Estimates for ideal, clean interfaces

formula & functional & remark & interfacial work of separation [J/m²] \\
\hline
I4/m Ta4N5(100)/Fm-3m Ir(111) stack & surrogate r2SCAN+rVV10 & - & 3.8 \\
P63mc CdSe(10-10)/I4/mcm TlInTe2(100) stack & surrogate r2SCAN+rVV10 & - & 0.3 \\
Cmcm HfSi2(021)/I4/mcm Nb5Si3(100) stack & surrogate r2SCAN+rVV10 & - & 3.4 \\
Pmc21 AlInN2(010) [wurtzite (10-10)]/R-3m Cs2O(0001) stack & surrogate r2SCAN+rVV10 & - & 0.5 \\
P42/n Zr3Si(100)/P43212 SiO2(001) stack & surrogate r2SCAN+rVV10 & this method failed a lab check: work of separation & 3.2 \\
Im-3m W(110)/Cmc21 Rb2Se3(010) stack & surrogate r2SCAN+rVV10 & this method failed a lab check: work of separation & 2 \\
Pm-3m SrTl(100)/C2/m Hf2Te(100) stack & surrogate r2SCAN+rVV10 & - & 1.3 \\
Fm-3m Pt(110)/R32 Ni3Se2(01-12) stack & surrogate r2SCAN+rVV10 & - & 2.5 \\
P4/mmm CoPt(100) on I4/m Zr5Te4(110) & surrogate r2SCAN+rVV10 & - & 2.5 \\
P6222 TaGe2(0001)/R-3m GeSb2Te4(0001) stack & surrogate r2SCAN+rVV10 & this method failed a lab check: work of separation & 1.1 \\